| Compound | Symmetry | Case | Theory | Remark | Result |
|---|---|---|---|---|---|
| cubic Ti<sub>6</sub>Ir<sub>7</sub>Ga<sub>16</sub> | No. 225 | (110)-oriented surface | ML-r2SCAN | - | E<sub>surf</sub> 1.4 J/m2 |
| NaAl3Te5 | P213 | - | ML-r2SCAN+rVV10 | - | bulk elastic modulus 24 GPa |
| orthorhombic Sr<sub>2</sub>Au<sub>3</sub> | No. 63 | - | ML-r2SCAN | - | estimated E<sub>gap</sub> 0.0 eV |
| monoclinic Ba<sub>3</sub>CaRh<sub>2</sub>O<sub>9</sub> | No. 15 | interchange of one Ba atom and one Ca atom, charge: 0 | ML-r2SCAN | - | close anti-site pair energy 2.8 eV |
| La<sub>5</sub>Si<sub>3</sub>/GaN(000-1) | - | - | ML-r2SCAN with HSE06 band edges | this method failed a lab check | Φ<sub>Bn</sub> 1.0 eV |
| tetragonal Ag<sub>2</sub>MgO<sub>4</sub> | No. 88 | - | ML-r2SCAN | - | electron effective mass m* 1.9 m0 |
| Rh5ZrSi | P4/mmm | (112) surface | ML-r2SCAN | - | work function Φ 4.7 eV |
| monoclinic Rh<sub>3</sub>MgCu<sub>4</sub> | No. 6 | (10-1)-oriented surface | ML-RPBE | - | RPBE adsorption energy of S -1.8 eV |
| Al4SnSb2Se | C2 | - | ML-r2SCAN+rVV10 | - | direction-averaged phonon thermal conductivity of the isotopically pure crystal at 300 K from the Boltzmann transport equation with r2SCAN 16 W/(m K) |
| ZnGa2GeN4 | Cmc21 | (311) surface | ML-r2SCAN | - | E<sub>surf</sub> 1.9 J/m2 |
| trigonal CsRbBe<sub>4</sub>Br<sub>10</sub> | No. 157 | - | ML-HSE06 | - | estimated E<sub>gap</sub> 5.9 eV |
| monoclinic La<sub>4</sub>PdO<sub>7</sub> | No. 12 | - | ML-r2SCAN | - | electron effective mass m* 0.6 m0 |
| Sr4Gd3Np2Al5S16 | C2/m | - | ML-r2SCAN | - | electron effective mass m* 2.2 m0 |
| orthorhombic BaCo<sub>5</sub>Si<sub>3</sub> | No. 63 | - | ML-r2SCAN | - | formation energy -0.3 eV/atom |
| Ba2AlS4 | P21/m | - | ML-r2SCAN+rVV10 | without LO-TO splitting | ω<sub>max</sub>(Γ) 504 cm⁻¹ |
| orthorhombic Mg<sub>3</sub>IrSn<sub>2</sub> | No. 62 | neutral V<sub>Ir</sub> defect, under iridium-rich conditions | ML-r2SCAN | - | ΔE<sub>f</sub> 1.5 eV |